Estimates, from a fitted model

For each compound: ML-estimated isotropic shear modulus [gigapascals]; ML-estimated characteristic Debye temperature [K]; ML-estimated bulk modulus [gigapascals]; ML-estimated atomic volume [Å³]
TeMo, 22.8 186 48.2 23
TiC$_{0.74}$N$_{0.26}$, 203 931 256 10.2
Cs$_3$PrSbAs, 7.3 115 16.3 44
Si$_{0.57}$Ge$_{0.43}$, 61 481 87 21
Mn$_{0.4}$Co$_{0.6}$Al$_2$O$_4$, 97 737 213 9.7
Mn$_2$InYb$_2$, 30.3 216 52 23
Ti$_3$Al$_{1.1}$C$_{1.53}$N$_{0.27}$, 124 729 162 13.1
MnCoRu, 101 436 187 12.6
Ti0.72Cr0.28B2, 239 1101 241 8.3
CaHfSi$_2$O$_7$, 69 547 152 12.3
TaRuSe$_2$O$_8$, 42.4 333 51 13.4
Sc0.92Yb0.08H2 [Fm-3m], 58 606 81 9.5
Ta$_{0.9}$Zr$_{0.1}$C$_{0.99}$, 221 604 332 11.2
LaNi4Mo, 54 319 146 14.8
Rb$_3$N, 3.31 103 10.1 44
Sm$_3$CrO$_2$, 51 299 92 18.6
Tb$_{0.7}$Ce$_{0.3}$, 17.0 144 32.3 33
La3YGa2, 23.2 203 47.7 30
RbGeTaO5, 49.2 370 85 15.3
Y$_2$Pd, 18.1 206 67 25
Al$_{0.93}$In$_{0.07}$As$_{0.56}$Sb$_{0.44}$, 35.0 324 65 26
ErCl, 19.6 198 37.5 26
P$_2$Ir$_2$O$_9$, 52 390 100 11.8
CaH$_4$SeO$_6$ [C2/c, No. 15], 16.9 355 40.4 10.9